A fitted model's guesses for materials that may not exist (not first-principles results).

ML-r2SCAN+rVV10 run on BiCaSr (No. 129) finished: plasma frequency = 1.02 eV
ML-r2SCAN meta-GGA run on In4MgBa5 (No. 123) finished: bulk modulus = 22.5 GPa
ML-r2SCAN with HSE06 band edges run on Cu2HgSnS4 (I-42m), N on S's site (remark: further charges may be stable) finished: transition level above valence band (0/-1) = 0.09 eV
ML-RPBE run on AlRu3 (No. 221), (111) surface finished: work function = 4.73 eV